Rough figures, taken from calculations and perturbed at random

Formula; Case; Method; Remark; Binding energy of the complex formed via N_O(+5) + Sc_Hf(-1) → N_O–Sc_Hf(+4) [eV]
polar orthorhombic HfO2; N_O-Sc_Hf complex; approximate HSE06; "the host may rearrange around N_O–Sc_Hf(+4); N_O–Sc_Hf(+4) may not be converged; the host may rearrange around N_O(+5); N_O(+5) may not be converged"; 1.57